ML-DFT (r2SCAN) gives Co<sub>38</sub>Ti<sub>7</sub>Zr<sub>55</sub> metallic glass (remark: a learned potential made the glass) a density of 7.17 g/cm³.

ML-DFT (r2SCAN) predicts that a (0001) slab of Y<sub>5</sub>InSn<sub>2</sub>Sb<sub>3</sub>Pd<sub>10</sub> [P6<sub>3</sub>/mcm] has a work function of 4.28 eV.